Approximate values: calculated results with some random noise added.

In the approximate HSE06 hybrid DFT description of C on N's site next to O on N's site in wurtzite GaN (P63mc), the binding energy (positive if they attract) (between neutral defects) is about 2.27 eV.
According to approximate r²SCAN+rVV10 with HSE06 band edges, the hole barrier from the lower sheet into the upper for a bilayer with PtSSe on top of ZrS2 (remark: this method failed a lab check: barrier for holes) equals about -0.9 eV.
Note that the approximate r²SCAN+rVV10 with HSE06 band edges valence offset (film less substrate) for the hexagonal Ba4Ta2O9 (10-10)/cubic BeS (110) interface is about 1.98 eV.
System: a defect pair of a vacant Hf site and F substituting for O (Va_Hf–F_O) in monoclinic HfO2 (P2_1/c) (remark: the host may rearrange around F_O–v_Hf(0); the host may rearrange around F_O–v_Hf(-1)); functional: approximate HSE06 hybrid DFT; transition level below conduction band (0/-1): 4.5 eV.
The approximate r2SCAN meta-GGA migration barrier (along [0 0 1]) for Ta-vacancy-assisted migration of Ta-site W in WC-type TaN is 3.0 eV.
The value we adopt for the approximate r²SCAN (VASP, relaxed) segregation energy from the bulk of Sb for Si in plane 1 (site 1, with 4 Si as neighbours) at a contact of amorphous Ni0.50Si0.50 on Si, sample 3 is -0.89 eV.
